Machine-learning estimates, not calculations

wurtzite BeO (P63mc), nearest-neighbor pair of a nickel atom at an interstitial site and an extra, interstitial lithium atom
functional: surrogate HSE06
binding energy for Li_i(-1) + Ni_i(-2) → Li_i–Ni_i(-3): 0.18 eV

crystalline InGaZnO4, with Ga and Zn ordered in rows, F_O-Si_Zn pair
functional: ML-HSE06
binding energy for E_F pinned at the conduction band's bottom: -0.77 eV

4H-SiC, B in place of one Si atom next to Bi in place of one Si atom
functional: ML-estimated HSE06
binding energy (positive if they attract) (B_Si(-1) + Bi_Si(-1) → B_Si–Bi_Si(-2)): 0 eV

α-quartz SiO2, 1NN complex of substitutional As on the Si site with a single Li interstitial
functional: ML-estimated HSE06
binding energy (positive if they attract) (As_Si(+1) + Li_i(+1) → As_Si–Li_i(+2)): -1.31 eV